However they are worded, all statements below give machine-learned estimates of the named method's results, not calculations or measurements. Some random noise has been added.

Note that the surrogate r2SCAN+rVV10 work of adhesion (energy per area to part the interface into relaxed surfaces, leaving the impurity where the energy is lower) for a layer of Ru (0001) on a substrate of BiOCl (001) (matlockite structure) with an amount of Mg equivalent to 0.50 ML sandwiched between them (remark: this method failed a lab check: a work of adhesion's change between two substrates) is 1.0 J/m^2.
For the complex formed by a chromium-for-silicon substitution and a calcium-for-silicon substitution in zincblende SiGe (#216, atomically ordered alloy), surrogate HSE06 gives the binding energy (neutral defects, positive if bound) as 1.08 eV.
For a system consisting of TiN (001) on SiC (110) (zinc blende structure) with 7.5e14 atoms/cm² of Zr between them (remark: not checked against measurements), the surrogate r²SCAN work of adhesion (energy per area to part the interface into relaxed surfaces, leaving the impurity where the energy is lower) is about 2.06 J/m^2.
The binding energy (positive if they attract) (between neutral defects) for the Fe_Ge–Li_i complex in zinc-blende SiGe (alloy in an ordered configuration), according to surrogate HSE06, is 1.1 eV.
Method: surrogate HSE06; property: association energy (neutral defects, positive = bound); structure: arsenic incorporated on the oxygen sublattice adjacent to a sulfur interstitial in anatase (titanium(IV) oxide); value: 2.10 eV.
Density functional theory with surrogate HSE06 puts the binding energy (positive if bound) for neutral pair from neutral constituents for Mo on Si's site next to interstitial Ag in diamond cubic Si (Fd-3m) at 3.1 eV.
The work of separation (relaxed separated slabs minus the joined interface, per unit area, with the impurity on its preferred side) that surrogate r2SCAN+rVV10 assigns to an interface holding C impurities at 4.0e14 cm⁻² between Pt<sub>3</sub>Sn (111) and InTaO<sub>4</sub> (010) (wolframite structure) (remark: this method failed a lab check: a work of adhesion's change between two substrates) is about 1.30 J/m^2.
If you need the interface segregation energy for N on a host lattice site at the W/Si (111) interface (remark: an idealized interface), surrogate r²SCAN gives -0.70 eV.
Entry for one P atom in place of a host Ge atom at the junction of Re and Ge (110) (remark: an idealized interface): surrogate r²SCAN best-site segregation energy (interface minus semiconductor interior) = about -1.65 eV.
For interstitial Co paired with a substitutional In impurity at the Ti site in anatase (titania), we find the surrogate HSE06 Eb (neutral pair from neutral constituents, positive if bound) to be 3.5 eV.
The surrogate HSE06 prediction for the complex binding energy for neutral pair from neutral constituents (energy released on pairing) of the Mn_Ga–S_O pair in ZnGaInO4 (P2/m, modeled as an ordered alloy) is 1.0 eV.
Entry for the Hf$_{Si}$-Zr$_{Si}$ associate in Si: surrogate HSE06 E$_{bind}$ (energy cost of separating the pair) for neutral defects = 2.5 eV.
The value we adopt for the surrogate HSE06 binding energy of the complex (> 0 is attractive) for neutral pair from neutral constituents of the vacancy–P complex (V_B–P_B) in zinc-blende BN is about 5.80 eV.
